Surrogate-model predictions

[ML-estimated r2SCAN+rVV10] hexagonal AlB2 (10-12)/cubic CdS (100) interface (remark: this method failed a lab check: work of separation): interfacial work of separation = 1.73 J m-2
[ML-estimated r2SCAN+rVV10] BaO-terminated BaZrO3 (001) (cubic perovskite structure)–La (001) interface (remark: this method failed a lab check: a work of adhesion's change between two substrates): interfacial work of separation = 1.09 J m-2
[ML-estimated r2SCAN+rVV10] monoclinic Nb2Se3 (10-1)/orthorhombic Ca2SnO4 (101) interface (remark: this method failed a lab check: work of separation): interfacial work of separation = 0.95 J m-2
[ML-estimated r2SCAN+rVV10] Ca(111) on LaGaO3(010) (orthorhombic perovskite structure) (remark: this method failed a lab check: a work of adhesion's change between two substrates): interfacial work of separation = 3.34 J m-2